A fitted model's guesses for known or invented materials (not calculations)

We ran ML-HSE06 hybrid DFT on amorphous Si55Sc28Mg17 oxide (remark: a learned potential made the glass) and found that its estimated E_gap (incl. tail states) is 5.58 eV.

When the Fe_Ge defect in catamarcaite (Cu6GeWS8) (at the defect's most favorable μ limit) is calculated with ML-r2SCAN with HSE06 band edges (remark: further charges may be stable), the defect formation energy E^f for a mid-gap Fermi level is 0.09 eV.

When Ta (110) on top of SrF2 (111) is calculated with ML-r2SCAN+rVV10 with HSE06 band edges, the n-type Schottky barrier is 2.54 eV.

We ran ML-r2SCAN meta-GGA on the ErGa3/ZnTe (001) interface and found that its interface energy E_int is -0.01 J/m2.

When monoclinic Sc8RhCu2 [C2/m] is calculated with ML-r2SCAN meta-GGA, the plasma energy is 1.59 eV.

When La3GaBi3W2Cl5O13 [P21] is calculated with ML-HSE06 hybrid DFT, the estimated electronic band gap is 1.74 eV.

We ran ML-r2SCAN meta-GGA on amorphous S85Ti15 oxide (remark: a learned potential made the glass) and found that its estimated E_gap (incl. tail states) is 2.78 eV.

When Ti3Y on top of HfO2, interfacial oxygen 4.5 nm⁻² is calculated with ML-r2SCAN meta-GGA (remark: a learned potential made the glass; this method failed a lab check), the effective work function is 3.38 eV.